Surrogate-model predictions

## orthorhombic ScAlN2 (010) [wurtzite (10-10)] on a cubic Mg2Sn (110) substrate
surrogate r²SCAN+rVV10 results
work of separation: 2.06 J m-2

## Ni (111) coating on Mo-terminated Mo2B (001)
surrogate r²SCAN+rVV10 results
remark: this method has passed no lab check, and failed one on pairs that react
work of separation: 4.94 J m-2

## orthorhombic GaO2H (100) on a B1 CdO (100) substrate
surrogate r²SCAN+rVV10 results
work of separation: 0.65 J m-2

## Ibam V6Si5(011) on Pnma SnS(100)
surrogate r²SCAN+rVV10 results
remark: this method failed a lab check: work of separation
work of separation: 1.37 J m-2

## Pm-3m RbCaF3(100) on P4/mmm K2PdCl4(001)
surrogate r²SCAN+rVV10 results
work of separation: 0.47 J m-2

## Pnma ZrPtGe(100) on I41/amd YSi2(001)
surrogate r²SCAN+rVV10 results
work of separation: 3.27 J m-2

## cubic ScPt3 (110) on a CsCl-type YAg (110) substrate
surrogate r²SCAN+rVV10 results
work of separation: 4.21 J m-2

## pyrite-type PdAs2 (110) on a tetragonal NbP (101) substrate
surrogate r²SCAN+rVV10 results
work of separation: 2.81 J m-2

## Fm-3m BaSe(100) on I41/a CaZnF4(001)
surrogate r²SCAN+rVV10 results
work of separation: 0.56 J m-2

## hexagonal NbAu2 (10-11) on a trigonal PtSe2 (0001) substrate
surrogate r²SCAN+rVV10 results
work of separation: 1.17 J m-2

## Rh (001) coating on Mo2C (110)
surrogate r²SCAN+rVV10 results
remark: this method has passed no lab check, and failed one on pairs that react
work of separation: 4.98 J m-2

## rhombohedral RbLuS2 (0001) on an orthorhombic Cs2Se3 (110) substrate
surrogate r²SCAN+rVV10 results
work of separation: 0.4 J m-2

## cubic ScNiBi (110) on a rhombohedral LaAlO3 (11-20) substrate
surrogate r²SCAN+rVV10 results
work of separation: 1.14 J m-2

## Nb(110) on MoB(110) (α-MoB structure)
surrogate r²SCAN+rVV10 results
remark: this method has passed no lab check, and failed one on pairs that react
work of separation: 4.36 J m-2

## rhombohedral PdCoO2 (0001) on a hexagonal ZnS (10-10) [4H polytype] substrate
surrogate r²SCAN+rVV10 results
remark: this method failed a lab check: work of separation
work of separation: 2.22 J m-2

## P-4m2 AlInAs2(100) [zincblende (110)] on P4/nmm LaOCl(001)
surrogate r²SCAN+rVV10 results
work of separation: 0.48 J m-2

## Ti (0001) coating on Al-terminated Ti2AlN (0001)
surrogate r²SCAN+rVV10 results
remark: this method has passed no lab check, and failed one on pairs that react
work of separation: 3.92 J m-2

## Al (001) coating on corundum-type In2O3 (01−12)
surrogate r²SCAN+rVV10 results
remark: this method failed a lab check: a work of adhesion's change between two substrates
work of separation: 2.3 J m-2

## face-centered cubic Rh (111) on an anti-Ruddlesden-Popper Na4OI2 (001) substrate
surrogate r²SCAN+rVV10 results
remark: this method failed a lab check: work of separation
work of separation: 0.71 J m-2

## CsCl-type VTc (111) on a cubic Nb3Ge (111) substrate
surrogate r²SCAN+rVV10 results
work of separation: 5.77 J m-2

## P63mc InN(0001)A on Fm-3m Rb2PtCl6(111)
surrogate r²SCAN+rVV10 results
work of separation: 0.87 J m-2

## tetragonal CoPt (001) on an ε-Cu15Si4 (110) substrate
surrogate r²SCAN+rVV10 results
work of separation: 4.13 J m-2

## cubic AgSbF6 (110) on an orthorhombic CaBr2 (110) substrate
surrogate r²SCAN+rVV10 results
work of separation: 0.47 J m-2

## P63/mmc Cr2AlC(0001) on Fd-3m HfW2(100)
surrogate r²SCAN+rVV10 results
work of separation: 5.06 J m-2